Rough figures, taken from calculations and perturbed at random.

For monolayer In2Se3-tet stacked on monolayer MgAl2Se4 (remark: this method failed a lab check: barrier for holes), the ΔE_v (MgAl2Se4 relative to In2Se3-tet) at the approximate r2SCAN+rVV10 with HSE06 band edges level of theory is -0.07 eV.
For monolayer GaS stacked on monolayer WTeS (remark: this method failed a lab check: barrier for holes), the approximate r2SCAN+rVV10 with HSE06 band edges ΔE_v (WTeS relative to GaS) is 0.78 eV.
The entry for monolayer Bi2Te2S stacked on monolayer MoSi2N4 (remark: this method failed a lab check: barrier for holes) records the approximate r2SCAN+rVV10 with HSE06 band edges ΔE_v (MoSi2N4 relative to Bi2Te2S) as 0.3 eV.
Within the approximate r2SCAN+rVV10 with HSE06 band edges approximation, the ΔE_v (Bi2Te3 relative to Ca(OH)2) for monolayer Ca(OH)2 stacked on monolayer Bi2Te3 (remark: this method failed a lab check: barrier for holes) takes the value about 0.55 eV.
